formula	method	remark	elastic modulus (E) [GPa]
glassy 71MgO–29SiO₂ (mol%)	ML-r2SCAN+rVV10	a learned potential made the glass	113
glassy W₀.₇₆Mg₀.₂₄O₁.₈₃₃N₀.₄₅₈	ML-r2SCAN+rVV10	a learned potential made the glass	67
amorphous Al78W18Ga4 oxynitride with 46% N	ML-r2SCAN+rVV10	a learned potential made the glass	170
glassy 53ZrO₂–24TiO₂–18HfO₂–5MgO (mol%)	ML-r2SCAN+rVV10	a learned potential made the glass	137
melt-quenched amorphous Co₆₃B₃₂Al₅	ML-DFT-r2SCAN	a learned potential made the glass; the modulus is about 15% above a fully relaxed glass's	208
glassy K₁₅Te₇₄S₁₁	ML-r2SCAN+rVV10	a learned potential made the glass	18.8
glassy Si₀.₉₄Mg₀.₀₆O₀.₇₇₆N₀.₇₇₆	ML-r2SCAN+rVV10	a learned potential made the glass	162
glassy Mo₄₀N₂₇Sn₃₃	ML-DFT-r2SCAN	a learned potential made the glass; the modulus is about 15% above a fully relaxed glass's	89
glassy Si₃₁S₅₃Al₁₆	ML-r2SCAN+rVV10	a learned potential made the glass	31.7
glassy 54CaO–23.4B₂O₃–22.6Al₂O₃ (mol%)	ML-r2SCAN+rVV10	a learned potential made the glass	73
glassy C₃₅H₆₅ (2.347 g/cc)	ML-r2SCAN+rVV10	a learned potential made the glass	297
glassy 78GeO₂–22BaO (mol%)	ML-r2SCAN+rVV10	a learned potential made the glass	52.4